Rough figures, taken from calculations and perturbed at random

Compound  Space group  System  Functional  Remark  Result
BN  F-43m  Be migration by the vacancy mechanism, zinc-blende, on B's site, paired with a vacancy of B, charge -4  approximate r2SCAN meta-GGA  The guest and the vacancy have formal charges of one sign, so they may repel, and be kept together only by the definition  ΔEm for 3D migration 3.48 eV
monoclinic HfZrO4  Pc  Ta–La complex (TaHf–LaHf), ordered alloy  approximate HSE06 hybrid DFT  -  binding energy Eb ((La(Hf)-Ta(Hf))^{2-} formed from La(Hf)^{-} + Ta(Hf)^{-}, positive means attraction) 0.07 eV
4H-SiC  -  vacancy–As complex (VSi–AsSi)  approximate HSE06 hybrid DFT  As_Si–v_Si(0) can rearrange into a lower defect; As_Si–v_Si can rearrange into a lower defect  (-/0) defect level below the bottom of the conduction band 1.42 eV
monoclinic ZrO2  P21/c  Ge on Zr's site next to Sc on Zr's site  approximate HSE06 hybrid DFT  -  (-/0) defect level above the top of the valence band 0.78 eV
HfO2  Pca21  Si on Hf's site next to a vacancy of O  approximate HSE06 hybrid DFT  -  binding energy Eb ((Si(Hf)-Va(O))^{0} formed from Si(Hf)^{0} + Va(O)^{0}, positive means attraction) 0.76 eV
wurtzite AlN  -  N–Ge complex (N(i)–Ge(Al))  approximate HSE06 hybrid DFT  -  (+/2+) defect level above the top of the valence band 1.27 eV
beta-Ga2O3  C2/m  C on O's site next to N on O's site  approximate HSE06 hybrid DFT  -  binding energy Eb (EF at midgap, positive means attraction) 2.44 eV
wurtzite GaN  -  S–Li complex (SN–LiGa)  approximate HSE06 hybrid DFT  -  binding energy Eb ((Li(Ga)-S(N))^{-} formed from Li(Ga)^{2-} + S(N)^{+}, positive means attraction) 1.69 eV
alpha-Al2O3  -  vacancy–Cl complex (VO–ClO)  approximate HSE06 hybrid DFT  the host may rearrange around Cl_O–v_O(-1)  (-/0) defect level above the top of the valence band 7.31 eV
diamond-cubic Si  -  He interstitial migration, charge state 0  approximate HSE06 hybrid DFT  -  ΔEm for 3D migration 0.88 eV
cubic Cu2O  Pn-3m  H–Na complex (H(i)–Na(Cu))  approximate HSE06 hybrid DFT  -  binding energy Eb (neutral defects, positive means attraction) 0.39 eV
zinc-blende InP  -  diffusion of the Fe(In)-Va(In) complex, charge state -3, unpaired electrons: 5  approximate r2SCAN meta-GGA  -  ΔEm for 3D migration 1.21 eV
α-quartz SiO2  P3221  O vacancy  approximate HSE06 hybrid DFT  at or just beyond a band edge in HSE06  (2-/-) defect level below the bottom of the conduction band -0.53 eV